The following values are all machine-learning estimates of the named functional's results, rather than calculations or measurements. Some random noise has been added.

The pair dissociation energy (energy needed to split the neutral pair into isolated neutral defects) that surrogate HSE06 assigns to the Li-on-Si substitution as a nearest neighbour of vanadium substituting for Si in Si is 3.04 eV.
The energy of segregation (dopant at the optimal interface site minus dopant in the semiconductor) that surrogate r2SCAN assigns to the Mn_i defect at the ScPt/SiGe(001) interface (remark: an idealized interface) is about -2.0 eV.
If surrogate r2SCAN+rVV10 is used for TiN(001) on rutile-type OsO2(110) with H at 10.0 atoms per nm² trapped beneath the film (remark: this method has passed no lab check, and failed one on pairs that react), the resulting impurity-modified work of separation is about 0.5 J/m2.
For a system consisting of an extra Na atom between lattice sites placed at the Nb-on-Ge(111) interface (remark: an idealized interface), the surrogate r2SCAN energy of segregation (dopant at the optimal interface site minus dopant in the semiconductor) is about -0.8 eV.
The entry for an interface between Pt2Si and SiGe(110) containing a single Zr interstitial (remark: an idealized interface) records the surrogate r2SCAN interface segregation energy (lowest-energy interface site minus semiconductor bulk site) as about -2.3 eV.
The work of adhesion (energy per area to part the interface into relaxed surfaces, leaving the impurity where the energy is lower) for an interface holding N impurities at 3.1e14 cm⁻² between Au(001) and Ta2B(101) (CuAl2 structure) (remark: not checked against measurements), according to surrogate r2SCAN, is about 2.12 J/m².
This section concerns a vacancy decorated with two Ga on adjacent substitutional sites in Ge (Fd-3m) with interstitial Cl attached, whose interstitial trapping energy (energy before capture minus energy after, neutral charge states throughout) in surrogate HSE06 is about 3.79 eV.
Property: interfacial dopant segregation energy; system: the Na_i defect located at the SiGe(001)/Ta5Si3 boundary (remark: an idealized interface); surrogate r2SCAN value: -1.6 eV.
For reference, the surrogate HSE06 defect-pair binding energy for the Mo-on-Si substitution with Sn on a host lattice site as its nearest neighbour in silicon (remark: all defects neutral) is 0.6 eV.
For the binding energy (cost of moving the two defects far apart, all species neutral) for one S atom in place of a host Ge atom immediately neighbouring the Co interstitial in SiGe, the surrogate HSE06 value is 1.9 eV.
What does surrogate HSE06 give for the defect-pair binding energy of H at a site normally held by S paired with P at a site normally held by Zn at nearest-neighbour distance in zinc-blende ZnS (remark: all defects neutral)? 3.2 eV.
Checked the surrogate HSE06 binding energy (neutral pair relative to its separate neutral parts, positive if bound) for the Sr-on-Hf substitution and an interstitial H atom in adjacent positions in the polar orthorhombic HfO2 lattice and got about 5.57 eV.
Method: surrogate r2SCAN; property: dopant segregation energy (best interface site relative to the semiconductor interior, negative if the interface is preferred); structure: the Si-on-Ge substitution located at the Ge(111)/La5Si3 boundary (remark: an idealized interface); value: about -0.3 eV.
